These calculated values have been blurred a little, so none is exact.

The value we adopt for the approximate DFT (r2SCAN) lowest calculated energy vs. the NN pair (charge 0, separation 3.73 Å) of the C_O–W_Hf center in monoclinic HfO2 (remark: C_O–W_Hf can rearrange into a lower defect) is about 3.90 eV.
The approximate DFT (r2SCAN) functional places the lowest calculated energy vs. the NN pair (charge +4, separation 4.03 Å) for a vacancy of O next to a vacancy of O in monoclinic ZrO2 (P21/c) at -0.7 eV.
As for the Ga_Al–S_N center in AlN, the lowest calculated energy vs. the NN pair (charge +1, separation 3.64 Å) with approximate DFT (r2SCAN) comes out at about 0.5 eV.
Approximate DFT (r2SCAN) puts the lowest calculated energy vs. the NN pair (charge -2, separation 4.56 Å) for Ga on Zr's site next to La on Zr's site in monoclinic ZrO2 (P21/c) at 0.4 eV.
Question: For the Al_Ge–Si_Ge center in argutite (GeO2), what is the lowest calculated energy vs. the NN pair (charge -1, separation 4.41 Å) in approximate DFT (r2SCAN)? Answer: 0.09 eV.
Our approximate DFT (r2SCAN) estimate of the lowest calculated energy vs. the NN pair (charge -1, separation 4.52 Å) for the C_Si–In_Si center in Si is about 0.8 eV.
Applied to the B_C–Sn_C center in diamond (C), approximate DFT (r2SCAN) gives the lowest calculated energy vs. the NN pair (charge -1, separation 3.56 Å) as -1.15 eV.
The approximate DFT (r2SCAN) functional places the lowest calculated energy vs. the NN pair (charge +4, separation 5.08 Å) for the Ge_In–W_In center in bixbyite In2O3 (#206) at about -0.13 eV.
Result for the F_O–N_O center in rutile SnO2, approximate DFT (r2SCAN) level, lowest calculated energy vs. the NN pair (charge 0, separation 4.12 Å): about 0.44 eV.
The lowest calculated energy vs. the NN pair (charge 0, separation 3.6 Å) obtained with approximate DFT (r2SCAN) for the C_O–V_O center in monoclinic ZrO2 (#14) is 0.8 eV.
According to approximate DFT (r2SCAN), the lowest calculated energy vs. the NN pair (charge 0, separation 4.54 Å) for the Ca_Hf–W_Hf center in monoclinic HfO2 equals 0.75 eV.
